# Predictions of a model fitted to DFT for real and hypothetical materials (not calculations)

ML-DFT (r2SCAN) run on orthorhombic CaGaO(LaO₃) (No. 37), (110) surface, from the bulk band edges finished: E_vac − E_VBM = 5.43 eV
ML-r2SCAN+rVV10 run on tetragonal In₅Bi₂Te (No. 140) finished: rigidity modulus = 11.1 GPa
ML-r2SCAN+rVV10 with HSE06 band edges run on Ca₃SnO(100) [Pm-3m] on top of HoN(100) [Fm-3m] (remark: 4f levels left out) finished: valence band lineup (Ca₃SnO measured from HoN) = 1.76 eV
ML-DFT (r2SCAN) run on tetragonal KTlRa₅Ta₈O₂₆ (No. 123) finished: enthalpy of formation = -3.12 eV atom⁻¹